Machine-learning estimates, not calculations

Task: estimate the surrogate DFT-HSE06 result for the (S_O–C_i) defect complex in baddeleyite-type HfO2.
Answer: binding energy of the complex for Fermi level at the conduction band minimum (positive if bound) 0.56 eV

Q: What does ML-DFT-HSE06 give for the (V_Si–Ni_i) defect complex in 4H-SiC (remark: shallow levels aren't counted)?
A: The (−1/−2) defect level above the top of the valence band is 2.11 eV.